Li2VS6 (space group P42/mnm) was studied in ML-r2SCAN+U and HSE06, where its static permittivity equals 12. Within ML-DFT (r2SCAN), the Tb3Sc5S12(001) surface (space group P21/m) is found to have a surface energy of 0.8 J/m2. Within ML-DFT (r2SCAN), NiMg on amorphous HfO2 (remark: a learned potential made the glass; this method failed a lab check) is found to have an effective work function of 3.4 eV. The dilute limit of Cu doping in fcc Pt was studied in ML-DFT (r2SCAN), where its heat of solution from its element equals -0.4 eV. the Zn3Ag5(221) surface (space group Cmmm) was studied in ML-DFT (r2SCAN), where its adsorption energy of O by r2SCAN equals 0.5 eV. Within ML-DFT (r2SCAN), La3InSiTe7 (space group P63) is found to have a mean electron mass of 0.7 m_e. Within an ML model of a learned potential, amorphous Se-Ga-As-Te (26 at.% Ga, 19 at.% As and 14 at.% Te, balance Se) is found to have a density of 4.7 g/cm³. BaCa in contact with a-ZrO2, with 2 interfacial O atoms per nm² was studied in ML-DFT (r2SCAN) (remark: a learned potential made the glass), where its unrelaxed work of separation equals 3.4 J/m². the junction between β-Ga2O3 and β-Al1.25In0.5Ga0.25O3, pseudomorphic on β-Al0.25Ga1.75O3(010) was studied in an ML model of a dielectric-dependent hybrid with spin–orbit coupling (remark: this method failed a lab check), where its electron barrier from the first layer into the second equals 0.4 eV. FeTaO4 (space group P2/c) was studied in ML-hybrid DFT (HSE06), where its electronic permittivity equals 5.3. Within ML-DFT (r2SCAN), the (101) surface of Y2MoO6 (space group I-42m) (from the bulk band edges) is found to have an ionization energy of 6.8 eV. the Pd(100)–ML Sb2Te3 interface was studied in ML-r2SCAN+rVV10, where its unrelaxed work of separation equals 2.4 J/m². Within ML-DFT (r2SCAN), Tc10Ir2Ru3W (space group R-3m) is found to have a shear modulus of 163 GPa. A dilute Zn solute in Ir (space group Fm-3m) was studied in ML-DFT (r2SCAN), where its heat of solution from its element equals -0.2 eV. Li2AgPaS4 (space group P2/m) was studied in ML-hybrid DFT (HSE06), where its predicted band gap equals 1.5 eV. Within ML-r2SCAN+rVV10, amorphous Pt52Zr24Mg24 oxide (remark: a learned potential made the glass) is found to have a Young's modulus of 99 GPa. Within ML-r2SCAN+U, MgMn3TeIrO9 (space group P-3) (remark: without LO-TO splitting) is found to have a top optical phonon of 694 cm-1. Within ML-r2SCAN with HSE06 band edges, a N vacancy defect in AlN (space group P63mc) (remark: further charges may be stable) is found to have a transition level above valence band (0/-1) of 4.8 eV. CaB8O11(OHg)4 (space group P21) was studied in ML-DFT (r2SCAN), where its predicted band gap equals 2.7 eV. Within ML-r2SCAN with HSE06 band edges, WB2 on 3C-SiC(001) (remark: this method failed a lab check) is found to have an electron barrier of 0.6 eV. the ZrSnGe(30-2) surface (space group C2/m) was studied in ML-DFT (r2SCAN), where its work function equals 4.3 eV. Within ML-r2SCAN+rVV10, SrAg2(CO3)2 (space group Pnma) is found to have a hole mass of 3.0 m_e. Within ML-DD-RSH-CAM, antisite P on the Cs sublattice in Cs2SrP2O7 (space group C2/c) (remark: further charges may be stable) is found to have a transition level above valence band (0/-1) of 7.1 eV. Within ML-DFT (r2SCAN), Y2NiAs (space group Amm2) is found to have a shear modulus of 53 GPa.